Calculated results with some random noise added

## TaN (P-6m2), Mo migration by the vacancy mechanism, WC-type, on Ta's site, paired with a vacancy of Ta
approximate r²SCAN results
barrier to migration along the (0 0 1) plane: 3.88 eV

## diamond-cubic Si, aluminum diffusing interstitially, charge state +1
approximate HSE results
migration barrier at least along [1 0 -1]: 1.15 eV

## anatase TiO2, copper diffusing interstitially, charge state +2, unpaired electrons: 1
approximate HSE results
3D migration energy barrier E_m: 0.51 eV

## BeO (P63mc), F migration by the vacancy mechanism, wurtzite, on O's site, paired with a vacancy of O, charge +1
approximate r²SCAN results
remark: At the highest saddle the closed shell isn't the lowest electronic state
barrier to migration along the (0 0 1) plane: 4.21 eV

## corundum Al2O3, silver diffusing interstitially, charge state +1
approximate HSE results
barrier to migration along the (0 0 1) plane: 1.59 eV

## 3C-SiC, tantalum diffusing interstitially, charge state +1
approximate r²SCAN results
remark: r2SCAN's barrier changed by -0.30 eV from the smaller supercell to the larger, so it may not be converged in the cell's size; In r2SCAN, at the lowest form, the triplet lies only +0.33 eV from the closed shell before it relaxes, and it has a path only in the smaller cell
3D migration energy barrier E_m: 1.23 eV

## orthorhombic Si2N2O, platinum diffusing interstitially, charge state 0
approximate HSE results
E_mig along [0 0 1]: 0.69 eV

## ordered crystalline ZnGaInO4, arsenic diffusing interstitially, charge state +3
approximate HSE results
E_mig along [0 1 0]: 0.96 eV